Estimates only: a machine-learned model predicted what each named method would give, and no value below is a calculation or measurement. Some random noise has been added.

The value we adopt for the ML-predicted r²SCAN+rVV10 work of separation after relaxation of Ir(111) on tetragonal zirconia-structured HfO2(101) with 11.1 atoms of Cl per square nanometre between them (remark: this method failed a lab check: a work of adhesion's change between two substrates) is 0.8 J/m2.
System: the chromium–fluorine complex (Cr_Ge–F_i) in α-Ge; functional: ML-predicted DFT-HSE06; binding energy Eb for neutral pair from neutral constituents (positive if bound): 1.66 eV.
Within ML-predicted DFT-HSE06, the binding energy for an added Sc atom on top of the layer and the C adatom side by side in 1L WSe2 (remark: all defects neutral) comes to 3.87 eV.
Applied to one Cl atom in an interstitial position in the interfacial region of ZrSi/Ge(110) (remark: an idealized interface), ML-predicted DFT-r2SCAN gives the segregation energy (dopant energy at the best interface site minus that inside the semiconductor) as about -1.7 eV.
The ML-predicted DFT-HSE06 value of the binding energy (positive if they attract) (between neutral defects) for the complex formed by a substitutional iron atom and a substitutional platinum atom in diamond cubic elemental silicon is about 0.7 eV.
For a system consisting of Al-ended Ti2AlC(0001) covered first with an amount of H equivalent to 0.43 ML and then with Ca(111) (remark: this method has passed no lab check, and failed one on pairs that react), the ML-predicted r²SCAN+rVV10 work of separation is 1.5 J/m2.
Next is the Y(0001)-on-MgO(001) interface carrying an amount of Cl equivalent to 1.31 ML (remark: this method failed a lab check: a work of adhesion's change between two substrates), where ML-predicted r²SCAN+rVV10 puts the film-substrate work of separation (including relaxation, with the impurity remaining on the surface where it is more stable) at 0.5 J/m2.
This section concerns interstitial vanadium attached to a vacancy decorated with three Bi on adjacent substitutional sites in diamond-cubic Ge (Fd-3m), whose trap binding energy (last interstitial only, all species neutral, positive if trapped) in ML-predicted DFT-HSE06 is about 1.6 eV.
